tetragonal hafnium germanate (space group I41/amd); ML-r²SCAN0 (remark: without LO-TO splitting); top optical phonon 929 cm-1
cubic zirconium aluminum nitride Zr3AlN (space group Pm-3m); ML-r²SCAN+rVV10; bulk modulus 153 GPa
tetragonal SnCd2GeAs4 (space group I-4), Al_Ge defect; ML-HSE06 (remark: further charges may be stable); transition level above valence band (0/-1) 0.01 eV
orthorhombic Sc2Zr4Dy2LiSi14 (space group Amm2); ML-r2SCAN; shear modulus 79 GPa
cubic Tm-Al compound TmAl (111) surface (space group Pm-3m); ML-r2SCAN; work function 3.64 eV
BaYO(BO3) (space group C2/m), Ba and Y on each other's sites, charge: 0; ML-r2SCAN; energy to exchange two nearby atoms 1.80 eV
Al0.5Ga0.5As/AlAs on InP(001); ML-HSE06 with spin–orbit coupling (remark: this method failed a lab check); hole barrier from the first layer into the second 0.30 eV
SrSn5Te6 (space group C2/m); ML-r²SCAN+rVV10; bulk modulus 43.4 GPa
monoclinic copper mercury indium selenide CuHg2InSe4 (space group Cm), Co_i defect; an ML model of the study of a defect (r²SCAN+rVV10, against HSE06's band edges) (remark: further charges may be stable); defect's formation energy in mid-gap, under the growth that favours it 0.92 eV
amorphous Se78S22 (at.%); ML-r²SCAN+D3 (remark: a learned potential made the glass); estimated gap without tail states 1.77 eV
amorphous (SiO2)0.864(B2O3)0.102(Al2O3)0.034; ML-r2SCAN (remark: a learned potential made the glass); static dielectric constant 3.80
cubic scandium cobalt tin carbide Sc3Co21Sn2C7 (space group Fm-3m); ML-r2SCAN; plasma frequency 1.64 eV
Zn4InGaO7 (space group P2221); ML-HSE06; estimated band gap 2.66 eV
amorphous (SiO2)0.84(GeO2)0.09(CaO)0.07; ML-r²SCAN with HSE06's shift (remark: a learned potential made the glass; this method failed a lab check); estimated Tauc gap 6.30 eV
FeGaZn (space group Fddd), Ga and Zn on each other's sites, charge: 0; ML-r2SCAN; energy to exchange two nearby atoms 0.17 eV
junction between GaP0.3125As0.6875 and Al0.9375In0.0625As on GaAs(001); ML-HSE06 with spin–orbit coupling (remark: this method failed a lab check); electron barrier from the first layer into the second -0.05 eV